formula & space group & theory & Δn \\
\hline
FrO$_{3}$ & I4/mcm & ML-r2SCAN and HSE06 & 0.143 \\
Al$_{17}$P$_{18}$H$_{3}$ & Cm & ML-HSE06 & 0.030 \\